Estimated by a model fitted to DFT

Within surrogate r²SCAN+rVV10, orthorhombic Sr2In2O5(100) on top of cubic ZnGa2O4(100) is found to have a work of separation of 3.17 J/m².